ML-DFT-r2SCAN predicts that paired Si-on-Ti and Ti-on-Si antisites in TiSi2 (Fddd, #70) (charge: 0) has an energy to exchange two nearby atoms of 4.04 eV.
ML-r2SCAN+rVV10 predicts that Sn and Mo on each other's sites in Al5CuSn2MoO13 (P21/c) (charge: 0) has an energy to exchange two nearby atoms of 1.55 eV.
ML-DFT-r2SCAN predicts that paired Ti-on-Pt and Pt-on-Ti antisites in Ba8PtTi7O24 (I4mm, #107) (charge: 0) has an energy to exchange two nearby atoms of -0.13 eV.
ML-DFT-r2SCAN predicts that paired Zn-on-Bi and Bi-on-Zn antisites in Bi4ZnO9 (P2/c, #13) (charge: 0) has an energy to exchange two nearby atoms of 1.18 eV.
ML-DFT-r2SCAN predicts that paired Ag-on-Si and Si-on-Ag antisites in Zr2AgSi (P-1, #2) (charge: 0) has an energy to exchange two nearby atoms of 0.78 eV.
ML-DFT-r2SCAN predicts that paired Cd-on-Ca and Ca-on-Cd antisites in CdCa3Se4 (P-43m, #215) (charge: 0) has an energy to exchange two nearby atoms of -0.06 eV.
ML-DFT-r2SCAN predicts that paired W-on-Sn and Sn-on-W antisites in Y3RuW3Sn2 (P-62m, #189) (charge: 0) has an energy to exchange two nearby atoms of 2.02 eV.
ML-DFT-r2SCAN gives paired Hf-on-Co and Co-on-Hf antisites in HfCoGe (P4/nmm, #129) (charge: 0) an energy to exchange two nearby atoms of 2.89 eV.
ML-DFT-r2SCAN gives paired Zn-on-Rh and Rh-on-Zn antisites in Ca8AlZn10Rh6 (P3m1, #156) (charge: 0) an energy to exchange two nearby atoms of 0.24 eV.
ML-DFT-r2SCAN gives paired Sc-on-Ga and Ga-on-Sc antisites in Mn4GaSc (P-1, #2) (charge: 0) an energy to exchange two nearby atoms of 1.22 eV.
ML-DFT-r2SCAN predicts that paired Ni-on-Tc and Tc-on-Ni antisites in Tc2Ni (I4/mcm, #140) (charge: 0) has an energy to exchange two nearby atoms of 1.11 eV.
ML-DFT-r2SCAN predicts that paired Fe-on-Cr and Cr-on-Fe antisites in CrFe2B4 (Immm, #71) (charge: 0) has an energy to exchange two nearby atoms of 0.87 eV.
ML-DFT-r2SCAN predicts that paired Pd-on-Ba and Ba-on-Pd antisites in Ba4PdIn3 (Pmm2, #25) (charge: 0) has an energy to exchange two nearby atoms of 2.37 eV.
ML-r2SCAN+rVV10 predicts that paired S-on-W and W-on-S antisites in WS2 (R3m, #160) (charge: 0) has an energy to exchange two nearby atoms of 9.77 eV.
ML-DFT-r2SCAN predicts that paired Fe-on-Ni and Ni-on-Fe antisites in FeNi3 (Pm-3m, #221) (charge: 0) has an energy to exchange two nearby atoms of 0.63 eV.
ML-DFT-r2SCAN predicts that Cu and Ru on each other's sites in Ru2CuGe (Imm2) (charge: 0) has an energy to exchange two nearby atoms of -0.07 eV.